crystal	space group	functional	remark	result
Na3InP2	Ibam	ML-r²SCAN+rVV10	without LO-TO splitting	highest Γ-point phonon frequency 303 1/cm
Hf10NiMo6O40	C2/m	ML-vdW-DF3-opt2	-	estimated E_g 0.6 eV
BaRh2Ge4S6	Pbca	ML-r²SCAN and r²SCAN+rVV10	-	static dielectric constant ε_0 16
Mg2Au in contact with H-terminated diamond (110)	-	ML-r²SCAN with HSE06 band edges	this method failed a lab check	n-type barrier height 4.8 eV
Ga0.5625In0.4375P/Mg0.75Hg0.25Se heterojunction on a (110) InP substrate	-	ML-HSE06 + spin-orbit coupling	this method failed a lab check	conduction band step from the first layer to the second layer 0.1 eV
Ge0.78125Si0.21875/Ge0.34375Si0.65625 heterojunction on a (110) Ge substrate	-	ML-HSE06 + spin-orbit coupling	this method failed a lab check	valence band step from the second layer to the first layer 0.2 eV
La3AlO6	P-3m1	ML-r2SCAN	-	estimated E_g 4.2 eV
monolayer h-BN on CoSi2(111)	-	ML-r²SCAN+rVV10	-	energy per unit area to separate the interface into unrelaxed slabs 0.3 J m⁻²